crystal	space group	system	functional	remark	E$_{CBM}$ - E(0/+1) [eV]
rhombohedral Y$_{3}$GaO$_{6}$	R$\bar{3}$	native O interstitial (O$_{\mathrm{i}}$)	ML-r2SCAN with HSE06 band edges	further charges may be stable	5.2
tetragonal ZnBeSi$_{2}$N$_{4}$	I$\bar{4}$	Ga on the Be site (Ga$_{\mathrm{Be}}$)	ML-r2SCAN with HSE06 band edges	further charges may be stable	0.1
monoclinic K$_{3}$TaO$_{3}$S	P2$_{1}$/m	native O interstitial (O$_{\mathrm{i}}$)	ML-r2SCAN with HSE06 band edges	further charges may be stable	4.5
hexagonal Sr$_{4}$Nb$_{2}$O$_{9}$	P6$_{3}$/m	F on the O site (F$_{\mathrm{O}}$)	ML-HSE06	further charges may be stable	1.3
tetragonal copper cadmium germanium selenide	I$\bar{4}$2m	Mg on the Cu site (Mg$_{\mathrm{Cu}}$)	ML-HSE06	further charges may be stable	0.0
tetragonal Cd$_{4}$BeSe$_{5}$	I$\bar{4}$	Ga on the Be site (Ga$_{\mathrm{Be}}$)	ML-r2SCAN+rVV10 with HSE06 band edges	further charges may be stable	0.0
trigonal Ca$_{2}$CdO$_{3}$	P$\bar{3}$m1	F on the O site (F$_{\mathrm{O}}$)	ML-HSE06	further charges may be stable	0.0
orthorhombic AgBi$_{2}$InS$_{5}$	Cmc2$_{1}$	Sn on the In site (Sn$_{\mathrm{In}}$)	ML-r2SCAN with HSE06 band edges	further charges may be stable	0.6